compound & space group & method & remark & highest optical phonon frequency at Γ [1/cm] \\
\hline
rhombohedral V$_{3}$CdGa$_{2}$F$_{20}$ & R3 & ML-r²SCAN+U & without LO-TO splitting & 730 \\